Approximate values from a learned model for materials that may not exist (not simulated directly)

With ML-r²SCAN, we obtain for CrTiP (space group No. 189) a ħω_p of 2.0 eV.
With ML-r²SCAN, we obtain for Bi3In8Y16C4N (space group No. 156) a ħω_p of 1.9 eV.
Calculations on Zn4TaSc (space group No. 123) with ML-r²SCAN yield a ħω_p of 4.2 eV.
Calculations on YGe2IrRhAu2 (space group No. 25) with ML-r2SCAN, from the Fermi surface yield an average unscreened plasma frequency of 3.9 eV.
With ML-r²SCAN, we obtain for InRuNiSc (space group No. 216) a ħω_p of 2.6 eV.
With ML-r²SCAN, we obtain for Rh4ZnGa2 (space group P4/mmm) a ħω_p of 5.9 eV.
Calculations on LiMg2SbP (space group Cmcm) with ML-r²SCAN yield a ħω_p of 3.8 eV.
Calculations on CoTi2S (space group Pnma) with ML-r²SCAN yield a ħω_p of 1.9 eV.
With ML-r²SCAN, we obtain for Pt4Cu7AlMn4 (space group No. 162) a ħω_p of 4.6 eV.
Calculations on InRh6Ge5 (space group No. 65) with ML-r²SCAN yield a ħω_p of 4.9 eV.
Calculations on Ga2Sc7S2 (space group No. 44) with ML-r²SCAN yield a ħω_p of 1.9 eV.
With ML-r²SCAN, we obtain for SLaCu (space group No. 63) a ħω_p of 2.7 eV.